Calculated results with some random noise added

monoclinic hafnium oxide, migration of the La interstitial, charge state +3; approximate hybrid DFT (HSE06) (remark: In r2SCAN a form with the displaced host atom further from the guest, or the host further rearranged, lies up to 0.1 eV below the lowest compact form); ΔE_m ([1 1 0] direction): 2.18 eV
alpha-alumina, complex of Cl on the O site and an O self-interstitial; approximate hybrid DFT (HSE06); binding energy of the complex (> 0 is attractive) for Cl_O⁺¹ + O_i⁰ -> (Cl_O-O_i)⁺¹: 0.08 eV